Machine-learning estimates, not calculations

Hf5Te4(100) [I4/m]/LiB3O5(100) [Pna2_1] interface; ML-estimated r2SCAN+rVV10 (remark: this method failed a lab check: work of separation); work of separation per unit area: 0.9 J/m²
Pm-3m YZn(111) on P42/nmc ZrO2(001); ML-estimated r2SCAN+rVV10 (remark: this method failed a lab check: work of separation); work of separation per unit area: 1.6 J/m²
P6/mmm YSi2(10-11) on P6/mmm YGa2(11-20); ML-estimated r2SCAN+rVV10; work of separation per unit area: 1.7 J/m²
P-6m2 MoP(10-11) on Fm-3m La(111); ML-estimated r2SCAN+rVV10; work of separation per unit area: 3.2 J/m²
CuRhO2(01-12) [R-3m]/CdS(110) [F-43m] interface; ML-estimated r2SCAN+rVV10; work of separation per unit area: 1.4 J/m²
Tb2O2Te(101) [I4/mmm]/Sr2NBr(0001) [R-3m] interface; ML-estimated r2SCAN+rVV10; work of separation per unit area: 0.4 J/m²
TaTe4(100) [P4/mcc]/AuSn(10-11) [P6_3/mmc] interface; ML-estimated r2SCAN+rVV10; work of separation per unit area: 0.8 J/m²
Co2Si(100) [Pnma]/GeSe(001) [Pnma] interface; ML-estimated r2SCAN+rVV10 (remark: this method failed a lab check: work of separation); work of separation per unit area: 2.5 J/m²
Sn(100)/rock salt-type NbC(110) stack; ML-estimated r2SCAN+rVV10 (remark: this method has passed no lab check, and failed one on pairs that react); interface separation energy: 2.3 J/m²
Mo(110) [Im-3m]/YZn(111) [Pm-3m] interface; ML-estimated r2SCAN+rVV10; work of separation per unit area: 3.3 J/m²
HfO2(111) [Fm-3m]/BaZrO3(100) [Pm-3m] interface; ML-estimated r2SCAN+rVV10; work of separation per unit area: 1.5 J/m²
Y5Ge3(10-10) [P6_3/mcm]/Ta3B2(110) [P4/mbm] interface; ML-estimated r2SCAN+rVV10; work of separation per unit area: 4 J/m²
GaSb(110) [F-43m]/SiB3(010) [Imma] interface; ML-estimated r2SCAN+rVV10; work of separation per unit area: 1.8 J/m²
Cmcm CrB(021) on P21/c MoO2(100); ML-estimated r2SCAN+rVV10; work of separation per unit area: 3.2 J/m²
P63/mmc Cr2AlC(0001) on P-3m1 BaMg2Bi2(10-11); ML-estimated r2SCAN+rVV10 (remark: this method failed a lab check: work of separation); work of separation per unit area: 1.7 J/m²
Ag(111) [Fm-3m]/Ni3B(001) [Pnma] interface; ML-estimated r2SCAN+rVV10; work of separation per unit area: 2.8 J/m²